Output of a DFT surrogate for materials that may not exist (not simulated directly)

With ML-r²SCAN+rVV10, we obtain for ordered InAs$_{0.6}$P$_{0.4}$ (R3m, #160) a ΔE$_f$ of -0.34 eV per atom.

Calculations on Pd4Sb (I4/m) with ML-r2SCAN meta-GGA yield a ΔE$_f$ of -0.34 eV per atom.

Calculations on Sr$_6$Ge$_2$O (P2$_1$/c, #14) with ML-r2SCAN meta-GGA yield a ΔE$_f$ of -1.04 eV per atom.

Calculations on Cr$_3$La$_8$AuF$_{32}$ (P1, #1) with ML-PBE0 yield a ΔE$_f$ of -3.75 eV per atom.

With ML-r²SCAN+rVV10, we obtain for Rb2LiAlP2 (Ibam) a ΔE$_f$ of -0.79 eV per atom.

With ML-r2SCAN meta-GGA, we obtain for Ba$_2$Rh$_2$Al (Immm, #71) a ΔE$_f$ of -0.45 eV per atom.

Calculations on ScAuPt$_2$ (P4/mmm, #123) with ML-r2SCAN meta-GGA yield a ΔE$_f$ of -0.98 eV per atom.

With ML-r2SCAN meta-GGA, we obtain for RuMg$_4$ (R$\bar{3}$m, #166) a ΔE$_f$ of -0.03 eV per atom.